Estimates for ideal, clean interfaces

crystal  functional  remark  work of separation W_sep [J m-2]
ScPtSb (100) deposited on BeO₂H₂ (001)  ML-r²SCAN+rVV10  -  0.9
Pm-3m BaZrO3(100) on P4/nmm BiOI(001)  ML-r²SCAN+rVV10  -  0.43
Cmcm NiB(111) on Fd-3m ScNi2(110)  ML-r²SCAN+rVV10  -  4.28
ZrMo₂ (111) deposited on Ru (0001)  ML-r²SCAN+rVV10  -  5.84
CoAl (110) in contact with In₂O₃ (0001) (corundum structure)  ML-r²SCAN+rVV10  this method failed a lab check: a work of adhesion's change between two substrates  1.76
Fm-3m HfN(100) on P4/mbm Hf3Si2(111)  ML-r²SCAN+rVV10  -  2.64
TaRu (101) deposited on BaZnOS (110)  ML-r²SCAN+rVV10  this method failed a lab check: work of separation  2.69
Co₂MnGe (110) deposited on Al (111)  ML-r²SCAN+rVV10  -  3.38